Rough figures, taken from calculations and perturbed at random

bixbyite In2O3, complex of carbon in place of one oxygen atom and molybdenum substituting for indium
functional: approximate HSE06
remark: a level of C_O–Mo_In may be missing
binding energy (positive if they attract) (C_O(+2) + Mo_In(+1) + 2 e⁻ → C_O–Mo_In(+1)): 2 eV

α-quartz SiO2, +1 state of N_O with a neighbouring V_O
functional: approximate HSE06
remark: r2SCAN's barrier changed by -0.33 eV from the smaller supercell to the larger, so it may not be converged in the cell's size; In r2SCAN a form with the empty site further from the guest, or the host further rearranged, lies up to 1.1 eV below the lowest compact form; The r2SCAN search in 72 sites also met a path whose top is at only about 3.4 eV
hopping barrier for long-range diffusion (in all three dimensions): 4.24 eV

2H-WS2, S vacancy paired with an extra, interstitial H atom
functional: approximate HSE06
energy released by the reaction v_S(-1) + H_i(0) → v_S–H_i(-1): 2.34 eV

monoclinic HfO2, Mg occupying one Hf site in the first coordination shell of Y at a site normally held by Hf
functional: approximate HSE06
remark: the host may rearrange around Mg_Hf–Y_Hf(+1)
+1/0 level below the conduction band minimum: 4.48 eV

silicon, Au_Si-Cr_i complex
functional: approximate HSE06
transition level for 0/-1 relative to the VBM: 1.08 eV

MgO, interstitially diffusing N, q = -1, rock-salt
functional: approximate HSE06
activation energy for migration (in all three dimensions): 1.57 eV

zinc-blende GaAs (F-43m), first-neighbour pair formed by Ga substituting for As and the In-on-Ga substitution
functional: approximate HSE06
charge-conserving binding energy for Ga_As(-1) + In_Ga(0) → Ga_As–In_Ga(-1): 0.1 eV

alpha-Al2O3 (R-3c), C on O's site next to Hf on Al's site
functional: approximate HSE06
reaction energy gain for C_O(-2) + Hf_Al(+1) → C_O–Hf_Al(-1): 1.97 eV